monoclinic AgIn8ScAl6O24 (Cm, monoclinic) by ML-r2SCANh → estimated electronic band gap 1.71 eV
trigonal La6N5 (P-3m1, trigonal) by ML-r2SCAN, quasi-harmonic to first order → direction-averaged linear expansion coefficient α_L(300 K) computed with the r2SCAN functional 9.3 ppm/°C
tetragonal Y6ZnIn (I4/mmm, tetragonal) by ML-r²SCAN → formation energy -0.23 eV per atom
tetragonal strontium magnesium tungstate (P4/mmm, tetragonal), T = 300 K by ML-r²SCAN → isotopically pure lattice thermal conductivity 4.7 W m-1 K-1
trigonal Ti3TaAl2(10-12) slab (P-3m1, trigonal) by ML-GGA-PBEsol → specific surface energy 2.29 J/m2
rhombohedral Ac2SbAs(01-12) slab (R-3m, rhombohedral) by ML-r2SCAN+rVV10 → specific surface energy 0.88 J/m2
Hg in the Pt matrix (T = 850 K) by ML-r²SCAN → ΔG_seg (bulk → GB) -0.31 eV
ZrMgZn4 (F-43m) by ML-r²SCAN → modulus of rigidity 56 GPa